Throughout this document, values are a machine-learned model's estimates of what the named functional would produce, not calculations or measurements. Some random noise has been added.

The ML-estimated HSE06 hybrid DFT data give the E_bind (positive means attraction) for neutral pair from neutral constituents for the Au-Ge pair (Au(Si)–Ge(Si)) in elemental silicon as about 0.0 eV.
Turning to the (Ta_Ge–Na_Ge) defect complex in α-quartz GeO2, the ML-estimated HSE06 hybrid DFT binding energy of the complex for neutral pair from neutral constituents (energy released on pairing) amounts to 3.52 eV.
Method: ML-estimated HSE06 hybrid DFT; property: binding energy of the complex (neutral pair from neutral constituents, positive means attraction); structure: As on O's site next to interstitial Ag in rutile GeO2 (P42/mnm); value: 2.7 eV.
With exchange and correlation described by ML-estimated HSE06 hybrid DFT, the binding energy (positive if they attract) (between neutral defects) for the S_{i}–Zr_{In} complex in bixbyite In2O3 (Ia-3) is 1.54 eV.
In the ML-estimated HSE06 hybrid DFT description of a vanadium interstitial paired with a Mo interstitial in germanium (Ge), the E_bind for neutral defects (energy released on pairing) is 1.7 eV.
The value we adopt for the ML-estimated HSE06 hybrid DFT pair binding energy (neutral defects, > 0 is attractive) of Bi on Ca's site next to Se on F's site in CaF2 (Fm-3m) is 4.7 eV.
What does ML-estimated r2SCAN meta-GGA give for the segregation energy (minimum dopant energy over interface sites minus its energy within the semiconductor) of one beryllium atom in place of a host Si atom at the boundary between SiGe(110) and a film of tantalum (bcc) (remark: an idealized interface)? about -1.68 eV.
Next is an arsenic–vacancy defect pair ($\mathrm{As_{Ti}}$–$\mathrm{Va_{O}}$) in anatase titania, where ML-estimated HSE06 hybrid DFT puts the E$_{bind}$ (positive = bound) for neutral pair from neutral constituents at about 0.49 eV.
Note that the ML-estimated HSE06 hybrid DFT pair binding energy (energy released on pairing) for neutral defects for a Si vacancy defect complexed with O substituting for Si in zinc-blende SiGe (alloy with ordered site occupancy) is 1.22 eV.
Modelling H_Ge–Zn_Ge in zinc blende Si0.5Ge0.5 (F-43m, No. 216, alloy with ordered site occupancy) with ML-estimated HSE06 hybrid DFT, one finds that the binding energy (positive if they attract) (between neutral defects) is 0.62 eV.
The ML-estimated r²SCAN+rVV10 value of the relaxed work of separation (cost per unit area of detaching the film, with the impurity on the more favourable face) for a film of platinum(111) on indium tantalate (-111) with hydrogen at a coverage of 0.35 ML at the interface (remark: this method failed a lab check: a work of adhesion's change between two substrates) is 0.9 J m-2.
For the E_bind (neutral pair from neutral constituents, energy released on pairing) for Ba on La's site next to interstitial Al in hexagonal La2O3 (P-3m1), the ML-estimated HSE06 hybrid DFT value is 4.92 eV.
The entry for the hydrogen-hydrogen pair (H_O–H_i) in hafnium oxide (Pca21) records the ML-estimated HSE06 hybrid DFT E_bind for neutral pair from neutral constituents (positive means attraction) as 2.9 eV.
For interstitial nickel at the boundary between silicon(111) and a film of MgPd (relaxed from COD 1538006) (remark: an idealized interface), the interface segregation energy at the ML-estimated r2SCAN meta-GGA level of theory is about -1.3 eV.
Method: ML-estimated r2SCAN meta-GGA; property: relaxed adhesion energy (work per area to split the interface, minimized over which surface keeps the impurity); structure: a layer of tin(100) on a substrate of V-terminated vanadium aluminum carbide (0001) with chlorine at an areal density of 11.3 nm^-2 sandwiched between them (remark: not checked against measurements); value: 0.3 J m-2.
Using ML-estimated r2SCAN meta-GGA, we find that the bulk-to-interface segregation energy for antimony occupying one Ge site at the germanium(100) face beneath a layer of pentavanadium trisilicide (remark: an idealized interface) is about -1.4 eV.
ML-estimated r2SCAN meta-GGA segregation energy per atom (most stable interface position minus a position inside the semiconductor) for substitutional boron on the Si site sitting between the platinum (fcc) film and the SiGe(100) surface (remark: an idealized interface): about 0.1 eV.
